crystal & space group & theory & n \\
\hline
triclinic H$_2$ZrMoO$_6$ & P-1 & ML-r2SCAN+U and HSE06 & 1.87 \\
Na4AsPO7 & P-1 & ML-HSE06, of the electrons alone, at long wavelengths & 1.525 \\
monoclinic ordered In$_{0.75}$Al$_{0.25}$Sb & P2$_1$/m & ML-r2SCAN & 3.75 \\
rhombohedral LuW$_3$O$_7$F$_7$ & R-3m & ML-r2SCAN & 1.74 \\